Estimates, from a fitted model

For each compound: ML-estimated volume per atom [Å³]; ML-estimated highest phonon frequency [cm⁻¹]; ML-estimated compression modulus [GPa]; ML-estimated formation enthalpy [eV/at.]; ML-estimated Debye temperature [kelvin]
SnMo6F14 = 14.28 586 40.1 -2.27 238
Cd5Tm3P6O25 = 12.21 1120 102 -2.67 405
Mo3Na2As4O20 = 13.41 1065 51 -1.74 385
TaNaGe3Cl12Br6 = 30.1 421 10.8 -1.09 141
Na2Mo3W3O16 = 12.04 934 114 -2.15 388
Bi4Ti(SeTe)4 = 29.4 206 41.3 -0.40 169
LaMg2Pd3 = 19.36 260 88 -0.75 260
Rb8FeAu3O4 [P212121] = 27.4 418 25.3 -0.97 151